Estimates from a network trained on simulations for possibly hypothetical materials:

[ML-r2SCAN+rVV10] Ca2CdBiP (Cmc21): theoretical density = 5.29 g/cm³
[ML-HSE06+D3] ZnTi2GeN4 (Pc): theoretical density = 5.19 g/cm³
[ML-HSE06+D3] orthorhombic Al2Be3CsNaTe7 (P2221): theoretical density = 4.88 g/cm³
[ML-r2SCAN+rVV10] monoclinic Ga2Mg2N5P (Pc): theoretical density = 4.37 g/cm³
[ML-r2SCAN] orthorhombic CuIn4La (Cmcm): theoretical density = 7.75 g/cm³
[ML-r2SCAN+rVV10] MoNiRhSbAs4 (P63mc): theoretical density = 8.08 g/cm³
[ML-r2SCAN] Sr2Sc2Te5 (Immm): theoretical density = 4.87 g/cm³
[ML-r2SCAN] tetragonal Al9In2Mn3Y (I4mm): theoretical density = 4.72 g/cm³